Surrogate-model predictions

P on Si's site next to Pt on Si's site in 4H-SiC was studied in ML-predicted HSE06, where its pair binding energy (P_Si(+1) + Pt_Si(-1) → P_Si–Pt_Si(0)) equals 0.54 eV.